Estimates for ideal, clean interfaces

Calculations on an antifluorite Rh2P(111)/cubic KBr(100) stack with ML-estimated r2SCAN+rVV10 (remark: this method failed a lab check: work of separation) yield a work of separation of 0.52 J/m².
Calculations on a cubic Cu3Au(110)/ζ-Fe2N-type W2C(010) stack with ML-estimated r2SCAN+rVV10 yield a work of separation of 3.64 J/m².
With ML-estimated r2SCAN+rVV10, we obtain for a D03-ordered Fe3Al(111)/AlB2-type YbSi2(11-21) stack a work of separation of 3.31 J/m².
Calculations on a defect chalcopyrite ZnIn2Se4(100)/tetragonal Si3Ge(110) [diamond structure (100)] stack with ML-estimated r2SCAN+rVV10 yield a work of separation of 1.18 J/m².
Calculations on a cubic MgAg(110)/tetragonal HgCdTe2(112) [zincblende (110)] stack with ML-estimated r2SCAN+rVV10 (remark: this method failed a lab check: work of separation) yield a work of separation of 1.08 J/m².
With ML-estimated r2SCAN+rVV10, we obtain for a monoclinic CuAl(11-2)/rhombohedral LiPb(11-20) stack a work of separation of 1.51 J/m².
With ML-estimated r2SCAN+rVV10, we obtain for a tetragonal Nb4N5(100)/hexagonal Zr3Al3C5(0001) stack a work of separation of 2.23 J/m².
Calculations on Fd-3m La2Hf2O7(110) on Fm-3m CdF2(110) with ML-estimated r2SCAN+rVV10 yield a work of separation of 1.27 J/m².
Calculations on a trigonal MgI2(0001)/B3 AlSb(111)A stack with ML-estimated r2SCAN+rVV10 yield a work of separation of 0.24 J/m².
Calculations on a cubic TiN(100)/C11b TaNi2(001) stack with ML-estimated r2SCAN+rVV10 yield a work of separation of 3.95 J/m².
Calculations on P6/mmm BaAg5(10-10) on P63mc InN(10-10) with ML-estimated r2SCAN+rVV10 (remark: this method failed a lab check: work of separation) yield a work of separation of 2.03 J/m².
Calculations on a face-centered cubic Rh(100)/cubic BaNbO3(100) stack with ML-estimated r2SCAN+rVV10 yield a work of separation of 2.91 J/m².
With ML-estimated r2SCAN+rVV10, we obtain for a rhombohedral Zr3O(0001)/hexagonal AgCoO2(0001) stack (remark: this method failed a lab check: work of separation) a work of separation of 2.94 J/m².
Calculations on a cubic Laves phase YRh2(100)/cubic LaRh2(100) stack with ML-estimated r2SCAN+rVV10 yield a work of separation of 4.28 J/m².
Calculations on a cubic SrHg(100)/orthorhombic Ca2Sn(001) stack with ML-estimated r2SCAN+rVV10 (remark: this method failed a lab check: work of separation) yield a work of separation of 1.22 J/m².
Calculations on P63/mmc Ti2GaC(0001) on R-3m GeSb2Te4(0001) with ML-estimated r2SCAN+rVV10 (remark: this method failed a lab check: work of separation) yield a work of separation of 2.4 J/m².
With ML-estimated r2SCAN+rVV10, we obtain for a bct In(101)/monoclinic TaAs2(10-1) stack a work of separation of 1.15 J/m².
With ML-estimated r2SCAN+rVV10, we obtain for a MAX-phase Zr2InN(0001)/cubic InP(111)A stack (remark: this method failed a lab check: work of separation) a work of separation of 3.03 J/m².
Calculations on R-3m NaN3(11-20) on Fm-3m LiF(100) with ML-estimated r2SCAN+rVV10 yield a work of separation of 0.34 J/m².
Calculations on a MgCu2-type YPt2(100)/orthorhombic Y3Ge5(010) stack with ML-estimated r2SCAN+rVV10 yield a work of separation of 2.38 J/m².
Calculations on an orthorhombic BaAg2(112)/hexagonal Tm(0001) stack with ML-estimated r2SCAN+rVV10 yield a work of separation of 1.99 J/m².
With ML-estimated r2SCAN+rVV10, we obtain for NiGe(111) covered by Ir(001) (remark: this method has passed no lab check, and failed one on pairs that react) a work of separation of 4.33 J/m².
Calculations on Pd(001) on TiAl-ended Ti3AlN(111) (antiperovskite structure) with ML-estimated r2SCAN+rVV10 (remark: this method has passed no lab check, and failed one on pairs that react) yield a work of separation of 5.22 J/m².
Calculations on a trigonal Sb2Te(0001)/monoclinic Ta2O5(100) stack with ML-estimated r2SCAN+rVV10 (remark: this method failed a lab check: work of separation) yield a work of separation of 0.32 J/m².
Calculations on a tetragonal NbTe4(110)/MAX-phase Zr2InN(0001) stack with ML-estimated r2SCAN+rVV10 yield a work of separation of 2.6 J/m².
Calculations on a cubic TiN(100)/tetragonal NbAs(001) stack with ML-estimated r2SCAN+rVV10 yield a work of separation of 2.86 J/m².
Calculations on Fm-3m LaH2(110) on P42/mnm IrO2(100) with ML-estimated r2SCAN+rVV10 yield a work of separation of 3.7 J/m².
Calculations on P42/mnm GeO2(100) on P63/mmc CuScO2(10-10) with ML-estimated r2SCAN+rVV10 yield a work of separation of 0.51 J/m².
With ML-estimated r2SCAN+rVV10, we obtain for a hexagonal NiSb(10-10)/tetragonal BaO2(001) stack (remark: this method failed a lab check: work of separation) a work of separation of 0.38 J/m².
With ML-estimated r2SCAN+rVV10, we obtain for a cubic MgPd(100)/rhombohedral Bi4Te3(01-15) stack (remark: this method failed a lab check: work of separation) a work of separation of 1.93 J/m².
With ML-estimated r2SCAN+rVV10, we obtain for a tetragonal Ta4N5(001)/cubic TiN(100) stack a work of separation of 2.12 J/m².
Calculations on a cubic CdF2(111)/trigonal BaMg2P2(0001) stack with ML-estimated r2SCAN+rVV10 yield a work of separation of 1.04 J/m².